Calculated results with some random noise added

With approximate HSE06, we obtain for the Sc_Hf-H_i pair in polar orthorhombic HfO2 a transition level above valence band (0/-2) of 4.1 eV.
With approximate HSE06, we obtain for the nearest-neighbour pair of the C-on-O substitution and C occupying one Al site in α-Al2O3 (remark: a level of C_Al–C_O may be missing) a position of the 0/-1 level above the VBM of 3.39 eV.
Calculations on the C_O-Sr_Zr pair in monoclinic ZrO2 (space group P21/c) with approximate HSE06 yield a -1/-2 ionization level above the VBM of 3.8 eV.